{"compound": "Ag2ZnSiO4", "space_group": "I-4", "method": "ML-r2SCAN shifted to the HSE06 gap", "predicted onset above band gap [eV]": 0.629}
{"compound": "monoclinic Be4MgCaP4", "space_group": "P2/m, monoclinic", "method": "ML-r2SCAN shifted to the HSE06 gap", "predicted onset above band gap [eV]": 1.115}
{"compound": "orthorhombic Ti2BaNa2Si4O14", "space_group": "Ima2, orthorhombic", "method": "ML-r2SCAN shifted to the HSE06 gap", "predicted onset above band gap [eV]": 0.077}
{"compound": "orthorhombic TiBa7N6", "space_group": "Pbcn, orthorhombic", "method": "ML-r2SCAN shifted to the HSE06 gap", "predicted onset above band gap [eV]": 0.298}
{"compound": "monoclinic BiNa3F6", "space_group": "P21/c, monoclinic", "method": "ML-r2SCAN shifted to the HSE06 gap", "predicted onset above band gap [eV]": 0.121}
{"compound": "monoclinic Sn6Rb2O13", "space_group": "C2/m, monoclinic", "method": "ML-r2SCAN shifted to the HSE06 gap", "predicted onset above band gap [eV]": 0.467}
{"compound": "TlLuGeS3", "space_group": "P21/m", "method": "ML-r2SCAN+rVV10 shifted to the HSE06 gap", "predicted onset above band gap [eV]": 0.271}
{"compound": "tetragonal GaZn4Al5Sb2O18", "space_group": "P4mm, tetragonal", "method": "ML-r2SCAN shifted to the HSE06 gap", "predicted onset above band gap [eV]": 0.678}
{"compound": "NiWSiO6", "space_group": "Cc", "method": "ML-r2SCAN+U shifted to the HSE06 gap", "predicted onset above band gap [eV]": 0.151}
{"compound": "monoclinic BiYO2S", "space_group": "P21/m, monoclinic", "method": "ML-r2SCAN shifted to the HSE06 gap + SOC", "predicted onset above band gap [eV]": 0.422}
{"compound": "hexagonal BiSr2LiTe", "space_group": "P63/mmc, hexagonal", "method": "ML-r2SCAN+rVV10 shifted to the HSE06 gap", "predicted onset above band gap [eV]": 0.647}
{"compound": "orthorhombic SrRu2S4O16", "space_group": "C2221, orthorhombic", "method": "ML-r2SCAN shifted to the HSE06 gap", "predicted onset above band gap [eV]": 0.048}